Predictions of a model fitted to DFT for real and hypothetical materials (not simulated directly).

Formula; Space group; Method; Estimated energy gap [eV]
Be4La6O13; R3m; ML-HSE06; 5.05